Properties predicted by machine learning for materials that may not exist (not simulated directly).

Compound & Space group & Case & Method & Remark & Result \\
\hline
rhombohedral NiTiO$_3$(0001)/hexagonal Si$_3$N$_4$(10-10) junction & - & - & ML-r2SCAN+rVV10 with HSE06 band edges & - & valence offset (film less substrate) -1.25 eV \\
Ca5 In2 S4 Te4 & #164 & - & ML-DFT-r2SCAN & - & estimated band gap 1.36 eV \\
GaN–Ge$_{0.6}$Hf$_{0.4}$O$_{1.22}$N$_{0.52}$ interface & - & - & ML-r2SCAN with hybrid band edges & a learned potential made the glass; this method failed a lab check & electron barrier 1.13 eV \\
O6 Os1 Rh1 Yb2 & #12 & - & ML-DFT-PBEsol & - & estimated band gap 0.00 eV \\
O4 S1 Sr2 W1(001) surface & #15 & from the bulk band edges & ML-DFT-HSE06 & - & ionization potential 5.42 eV \\
P2 Rh2 Tm1 & #139 & - & ML-DFT-r2SCAN & - & plasma frequency 3.75 eV \\
Ti$_3$SiC$_2$/3C-SiC(001) & - & - & ML-DFT-r2SCAN & - & interface energy 0.94 J/m² \\
amorphous tin-germanium-selenium (11 at.% Sn, 16 at.% Ge and 73 at.% Se) & - & - & ML-r2SCAN+rVV10 & a learned potential made the glass & formation energy -0.18 eV/atom \\
CdCN$_3$H$_6$Br$_3$ & #9 & - & ML-r2SCAN and r2SCAN+rVV10 & - & static permittivity 5.75 \\
Ag1 Cl12 Cr1 Fe1 Rb5 & #139 & - & ML-r2SCAN+U+rVV10 & - & bulk modulus 26.2 GPa \\
Ba3 O4 Sr1 & #65 & K dopant on a Ba site & ML-DD-RSH-CAM & further charges may be stable & transition level above valence band (+1/0) 0.79 eV \\
As2 Ca1 Ni1 O7 & #14 & Ni and Ca on each other's sites, charge: 0 & ML-r2SCAN+U & - & energy to exchange two nearby atoms 1.53 eV \\
Al2 Bi1 Ca4 O10 Sc1(110) surface & #14 & - & ML-DFT-r2SCAN & - & surface energy 1.11 J/m² \\
F6 K1 Pb1 Sc1 & #163 & - & ML-DFT-r2SCAN & - & mean electron mass 1.54 electron masses \\
rock-salt LiF(100)/orthorhombic AlTaO$_4$(010) junction & - & - & ML-r2SCAN+rVV10 with HSE06 band edges & - & valence offset (film less substrate) -3.12 eV \\
tetragonal CdGeAs$_2$(100)/hexagonal GaN(10-10) & - & - & ML-r2SCAN+rVV10 & this method failed a lab check & work of separation 1.36 J/m² \\
β-In0.5Ga1.5O3/β-Al0.5In0.5GaO3 on β-Al0.5Ga1.5O3(001) & - & - & an ML model of a dielectric-dependent hybrid + spin-orbit coupling & this method failed a lab check & electron barrier from the first layer into the second 0.30 eV \\
As1 Fe10 N2 Nb3 & #99 & - & ML-DFT-r2SCAN & - & estimated band gap 0.00 eV \\
Pn-3m SiC2N4(110) on Fm-3m CdF2(110) & - & - & ML-r2SCAN+rVV10 & this method failed a lab check & work of separation 0.48 J/m² \\
Ho/β-Ga$_2$O$_3$(100) & - & - & ML-r2SCAN with HSE06 band edges & this method failed a lab check; 4f levels left out & electron barrier 0.06 eV \\
In1 Y1 Zn4(11-22) surface & #187 & - & ML-DFT-r2SCAN & - & work function 4.03 eV \\
Ge1 Se4 Sr2(101) surface & #62 & from the bulk band edges & ML-DFT-HSE06 & - & ionization potential 5.89 eV \\
Cd1 Mg1 O3 Zn1 & #33 & absolute temperature 300 K & ML-DFT-r2SCAN & - & isotopically pure lattice thermal conductivity 11.1 W/(m K) \\
La3 Mg1 Ni3 & #63 & - & ML-DFT-r2SCAN & - & shear modulus 13.9 GPa \\
Bi1 Te6 Y3 & #166 & migration of the Te vacancy, ion charge: -2, path: the easiest & ML-r2SCAN+rVV10 on a learned potential's paths & - & migration barrier 1.52 eV \\
Zr3Al7 & Cmmm & - & ML-DFT-r2SCAN & - & shear modulus 75 GPa \\
Sr8Y3Cu9Au14 & P6/mmm & (10-11) surface & ML-r2SCAN+rVV10 & - & work function 3.19 eV \\
amorphous (In$_{0.89}$Y$_{0.11}$)$_2$O$_3$ & - & - & ML-r2SCAN+rVV10 & a learned potential made the glass & formation energy -2.00 eV/atom \\
NiCu3 & Cmmm & - & ML-DFT-r2SCAN & - & resistivity at 300 K 2.60 μΩ cm \\
IrSn$_2$/Si(001), with segregated S & - & - & ML-DFT-r2SCAN & - & interface energy 0.60 J/m² \\
NaTaS4 & P1 & - & ML-HSEsol & - & estimated band gap 1.89 eV \\
cubic SrTiO$_3$(100)/NaCl-type ThGe(100) & - & - & ML-r2SCAN+rVV10 & this method failed a lab check & work of separation 1.74 J/m² \\